Surrogate-model predictions

Task: estimate the surrogate HSE06 result for a complex of Zn at a Si site and interstitial Na in silicon (remark: shallow levels aren't counted).
Answer: energy of the 0/-1 transition above the valence band top 0.26 eV